According to ML-r2SCAN+rVV10 shifted to the HSE06 gap, Cd6InSb4I3 (space group I-4m2) has a predicted onset–gap separation (E_onset − E_gap) of 0.105 eV.
According to ML-r2SCAN+rVV10 shifted to the HSE06 gap, C₂₄H₂₂VN₄O₈ (space group No. 2) has a predicted onset–gap separation (E_onset − E_gap) of 0.307 eV.
At the ML-r2SCAN+rVV10 shifted to the HSE06 gap level, C14H14CuTb2O6 (space group P-1) (remark: 4f levels left out) shows a predicted onset–gap separation (E_onset − E_gap) of 0.188 eV.
At the ML-r2SCAN+rVV10 shifted to the HSE06 gap level, Tl₂LaTa₆O₃Br₁₅ (space group No. 163) shows a predicted onset–gap separation (E_onset − E_gap) of 0.136 eV.
At the ML-r2SCAN shifted to the HSE06 gap level, Ba₄Pt₃SnO₉ (space group No. 189) shows a predicted onset–gap separation (E_onset − E_gap) of 0.351 eV.
According to ML-r2SCAN shifted to the HSE06 gap, NaCeCdAs₂ (space group No. 156) has a predicted onset–gap separation (E_onset − E_gap) of 0.090 eV.
At the ML-r2SCAN+rVV10 shifted to the HSE06 gap level, SrSn4Se6 (space group P1) shows a predicted onset–gap separation (E_onset − E_gap) of 0.262 eV.
At the ML-r2SCAN shifted to the HSE06 gap level, NaTb₂IrO₆ (space group No. 14) (remark: 4f levels left out) shows a predicted onset–gap separation (E_onset − E_gap) of 0.037 eV.
At the ML-r2SCAN+rVV10 shifted to the HSE06 gap level, Na₇TlCuPb₃Cl₁₈ (space group No. 57) shows a predicted onset–gap separation (E_onset − E_gap) of 0.111 eV.
At the ML-r2SCAN shifted to the HSE06 gap level, Zn3As2S8 (space group P-4n2) shows a predicted onset–gap separation (E_onset − E_gap) of 0.321 eV.
According to ML-r2SCAN shifted to the HSE06 gap, LaHfTlO4 (space group Pnma) has a predicted onset–gap separation (E_onset − E_gap) of 0.374 eV.
According to ML-r2SCAN+rVV10 shifted to the HSE06 gap, C₁₁H₁₀Cl₂N₂O₉ (space group No. 18) has a predicted onset–gap separation (E_onset − E_gap) of 0.058 eV.
According to ML-r2SCAN shifted to the HSE06 gap, Ba₆PrBi₄Mo₂NO₂₂ (space group No. 164) (remark: 4f levels left out) has a predicted onset–gap separation (E_onset − E_gap) of 0.212 eV.
At the ML-r2SCAN shifted to the HSE06 gap + spin-orbit coupling level, FrRb₃Au₄ (space group No. 166) shows a predicted onset–gap separation (E_onset − E_gap) of 1.044 eV.
At the ML-r2SCAN shifted to the HSE06 gap level, BaLaCuRuO₆ (space group No. 1) shows a predicted onset–gap separation (E_onset − E_gap) of 0.152 eV.
At the ML-r2SCAN+rVV10 shifted to the HSE06 gap level, C₁₂H₁₄N₂O₄MoZn (space group No. 2) shows a predicted onset–gap separation (E_onset − E_gap) of 0.052 eV.
At the ML-r2SCAN shifted to the HSE06 gap level, Sb₃O(AsO₄)₃ (space group No. 11) shows a predicted onset–gap separation (E_onset − E_gap) of 0.342 eV.
According to ML-r2SCAN shifted to the HSE06 gap, SrCu₄S₃ (space group No. 63) has a predicted onset–gap separation (E_onset − E_gap) of 0.457 eV.
At the ML-r2SCAN+U shifted to the HSE06 gap level, lanthanum oxide (space group No. 164) shows a predicted onset–gap separation (E_onset − E_gap) of 0.316 eV.
At the ML-r2SCAN+rVV10 shifted to the HSE06 gap level, C₁₂H₂₂Er₂O₂₃ (space group No. 1) (remark: 4f levels left out) shows a predicted onset–gap separation (E_onset − E_gap) of 0.127 eV.
At the ML-r2SCAN shifted to the HSE06 gap level, NaCa4Bi7P2O20 (space group Pnma) shows a predicted onset–gap separation (E_onset − E_gap) of 0.469 eV.
According to ML-r2SCAN shifted to the HSE06 gap, K₂Ca₂NClF₂ (space group No. 166) has a predicted onset–gap separation (E_onset − E_gap) of 0.127 eV.
At the ML-r2SCAN shifted to the HSE06 gap level, LiYTiS₄ (space group No. 74) shows a predicted onset–gap separation (E_onset − E_gap) of 0.120 eV.
At the ML-r2SCAN+U shifted to the HSE06 gap level, MgCrO(PO₄) (space group No. 15) shows a predicted onset–gap separation (E_onset − E_gap) of 0.254 eV.
According to ML-r2SCAN shifted to the HSE06 gap, Cs₂LiAu₃F₁₂ (space group No. 148) has a predicted onset–gap separation (E_onset − E_gap) of 0.124 eV.
According to ML-r2SCAN+rVV10 shifted to the HSE06 gap, C20H10Cl2As2 (space group C2/c) has a predicted onset–gap separation (E_onset − E_gap) of 0.064 eV.
At the ML-r2SCAN+rVV10 shifted to the HSE06 gap level, Ca3O2Cl2 (space group Pc) shows a predicted onset–gap separation (E_onset − E_gap) of 0.215 eV.
According to ML-r2SCAN shifted to the HSE06 gap, FeAlTeSe (space group Cc) has a predicted onset–gap separation (E_onset − E_gap) of 0.130 eV.
According to ML-r2SCAN shifted to the HSE06 gap, Zr₃SiO₈ (space group No. 121) has a predicted onset–gap separation (E_onset − E_gap) of 0.248 eV.
According to ML-r2SCAN+rVV10 shifted to the HSE06 gap, Tc(HF₂)F₄ (space group No. 2) has a predicted onset–gap separation (E_onset − E_gap) of 0.056 eV.
According to ML-r2SCAN shifted to the HSE06 gap, Rb6Na2Hf3SnO12 (space group P21) has a predicted onset–gap separation (E_onset − E_gap) of 0.414 eV.
At the ML-r2SCAN+rVV10 shifted to the HSE06 gap level, Rb8Mg8Br21Cl3 (space group P63/mmc) shows a predicted onset–gap separation (E_onset − E_gap) of 0.264 eV.